Values estimated by a neural network (not simulated directly):

Ba2IrSi (R3c) | ML-DFT-r2SCAN | resistivity ρ at 300 K 67 μΩ cm
Sc2Si (Pnma) | ML-DFT-r2SCAN | resistivity ρ at 300 K 101 μΩ cm
In3S4 (R-3m) | ML-DFT-r2SCAN | resistivity ρ at 300 K 77 μΩ cm
Ti2Mn3Te7 (I4mm) | ML-PBEsol + SOC | resistivity ρ at 300 K 118 μΩ cm
Mn5VCo5Rh21 (Fm-3m) | ML-DFT-r2SCAN | resistivity ρ at 300 K 24 μΩ cm
Sr2Ga3Si3PSe (R-3m) | ML-DFT-r2SCAN | resistivity ρ at 300 K 45 μΩ cm
Mg2NiP (Amm2) | ML-DFT-r2SCAN | resistivity ρ at 300 K 23 μΩ cm
Sc3Ge4Ga (Immm) | ML-DFT-r2SCAN | resistivity ρ at 300 K 35 μΩ cm
FePtAl (P63/mmc) | ML-DFT-PBEsol | resistivity ρ at 300 K 18 μΩ cm
Ir3Zn2Si (P-3m1) | ML-DFT-r2SCAN | resistivity ρ at 300 K 4.3 μΩ cm
RhCuAl2 (Cmme) | ML-DFT-PBEsol | resistivity ρ at 300 K 18 μΩ cm
ThFe2GeC (P4mm) | ML-DFT-r2SCAN | resistivity ρ at 300 K 45 μΩ cm
pyrite-type CuTe2 | ML-DFT-r2SCAN | resistivity ρ at 300 K 71 μΩ cm
MgTlAs (P42/mnm) | ML-DFT-PBEsol | resistivity ρ at 300 K 73 μΩ cm
Hf2FeB2 (I4/mmm) | ML-DFT-r2SCAN | resistivity ρ at 300 K 20 μΩ cm
TiPtGa (P-62c) | ML-PBEsol + SOC | resistivity ρ at 300 K 218 μΩ cm